# Approximate values from a learned model (not simulated directly)

ML-r²SCAN+rVV10 run on TiN(001) on TiAl-ended Ti3AlC(001) (antiperovskite structure) (remark: this method failed a lab check) finished: interfacial work of separation = 2.07 J/m2
ML-r²SCAN+rVV10 run on spinel-structured ZnAl2O4 (001) with a CuAu (101) overlayer (remark: this method failed a lab check) finished: interfacial work of separation = 0.84 J/m2
ML-r²SCAN+rVV10 run on monazite-structured LaPO4 (001) with a Rh (001) overlayer (remark: this method failed a lab check) finished: interfacial work of separation = 1.05 J/m2
ML-r²SCAN+rVV10 run on CuPd(110) on Al2O3(0001) (corundum structure) (remark: this method failed a lab check) finished: interfacial work of separation = 1.37 J/m2
ML-r²SCAN+rVV10 run on B-terminated aluminium diboride-structured HfB2 (0001) with a Pt (001) overlayer (remark: this method failed a lab check) finished: interfacial work of separation = 5.02 J/m2
ML-r²SCAN+rVV10 run on ThH2-structured Pt2Si (100) with a Nb (110) overlayer (remark: this method failed a lab check) finished: interfacial work of separation = 4.21 J/m2
ML-r²SCAN+rVV10 run on rock salt-structured ZrN (110) with a CoAl (110) overlayer (remark: this method failed a lab check) finished: interfacial work of separation = 3.16 J/m2
ML-r²SCAN+rVV10 run on N-terminated ε-Fe2N-structured Ta2N (−12−11) with a Tl (0001) overlayer (remark: this method failed a lab check) finished: interfacial work of separation = 1.44 J/m2
ML-r²SCAN+rVV10 run on B-type pentoxide-structured Ta2O5 (100) with an Al3Sc (111) overlayer (remark: this method failed a lab check) finished: interfacial work of separation = 1.19 J/m2
ML-r²SCAN+rVV10 run on Ti(0001) on NiGe(111) (MnP structure) (remark: this method failed a lab check) finished: interfacial work of separation = 4.04 J/m2
ML-r²SCAN+rVV10 run on orthorhombic perovskite-structured CaTiO3 (100) with an Al (111) overlayer (remark: this method failed a lab check) finished: interfacial work of separation = 1.17 J/m2
ML-r²SCAN+rVV10 run on Ir(001) on MoC(10−10) (tungsten carbide structure) (remark: this method failed a lab check) finished: interfacial work of separation = 5.70 J/m2
ML-r²SCAN+rVV10 run on Pt(111) on NbC(110) (rock salt structure) (remark: this method failed a lab check) finished: interfacial work of separation = 4.55 J/m2
ML-r²SCAN+rVV10 run on rock salt-structured VC (110) with a Bi (0001) overlayer (remark: this method failed a lab check) finished: interfacial work of separation = 1.52 J/m2
ML-r²SCAN+rVV10 run on anti-anatase-structured Mo2N (101) with a Cr (110) overlayer (remark: this method failed a lab check) finished: interfacial work of separation = 4.11 J/m2
ML-r²SCAN+rVV10 run on scheelite-structured PbWO4 (001) with a Ni (111) overlayer (remark: this method failed a lab check) finished: interfacial work of separation = 0.93 J/m2
ML-r²SCAN+rVV10 run on VSi-terminated A15-structured V3Si (001) with a Ru (0001) overlayer (remark: this method failed a lab check) finished: interfacial work of separation = 5.15 J/m2
ML-r²SCAN+rVV10 run on rock salt-structured TiN (110) with a Sn (100) overlayer (remark: this method failed a lab check) finished: interfacial work of separation = 1.90 J/m2
ML-r²SCAN+rVV10 run on thortveitite-structured Y2Si2O7 (111) with a Sn (100) overlayer (remark: this method failed a lab check) finished: interfacial work of separation = 0.49 J/m2
ML-r²SCAN+rVV10 run on Pd(111) on TaN-ended TaN(10−11) (tungsten carbide structure) (remark: this method failed a lab check) finished: interfacial work of separation = 3.79 J/m2
ML-r²SCAN+rVV10 run on rock salt-structured VN (110) with an Os (0001) overlayer (remark: this method failed a lab check) finished: interfacial work of separation = 4.25 J/m2
ML-r²SCAN+rVV10 run on MoN-terminated δ-MoN-structured MoN (11−20) with a Pt (111) overlayer (remark: this method failed a lab check) finished: interfacial work of separation = 3.78 J/m2
ML-r²SCAN+rVV10 run on Zr-terminated orthorhombic perovskite-structured CaZrO3 (010) with a Rh (111) overlayer (remark: this method failed a lab check) finished: interfacial work of separation = 1.70 J/m2
ML-r²SCAN+rVV10 run on A-type sesquioxide-structured La2O3 (0001) with an Au (111) overlayer (remark: this method failed a lab check) finished: interfacial work of separation = 0.76 J/m2
ML-r²SCAN+rVV10 run on ThH2-structured Pt2Si (101) with a Sn (100) overlayer (remark: this method failed a lab check) finished: interfacial work of separation = 1.93 J/m2
ML-r²SCAN+rVV10 run on ruthenium diboride-structured RuB2 (110) with an Al (111) overlayer (remark: this method failed a lab check) finished: interfacial work of separation = 2.88 J/m2
ML-r²SCAN+rVV10 run on MnP-structured NiGe (210) with a Bi (0001) overlayer (remark: this method failed a lab check) finished: interfacial work of separation = 0.93 J/m2
ML-r²SCAN+rVV10 run on Be(0001) on Zr-ended Zr2SnC(0001) (211 MAX structure) (remark: this method failed a lab check) finished: interfacial work of separation = 4.05 J/m2
ML-r²SCAN+rVV10 run on N-terminated TaN (10−12) (tungsten carbide type) with a Ta (110) overlayer (remark: this method failed a lab check) finished: interfacial work of separation = 4.27 J/m2
ML-r²SCAN+rVV10 run on paratellurite-structured TeO2 (100) with a Fe (110) overlayer (remark: this method failed a lab check) finished: interfacial work of separation = 2.28 J/m2
ML-r²SCAN+rVV10 run on scheelite-structured PbWO4 (001) with a Bi (0001) overlayer (remark: this method failed a lab check) finished: interfacial work of separation = 0.31 J/m2
ML-r²SCAN+rVV10 run on monoclinic tungsten trioxide-structured WO3 (010) with a TiAl (101) overlayer (remark: this method failed a lab check) finished: interfacial work of separation = 2.30 J/m2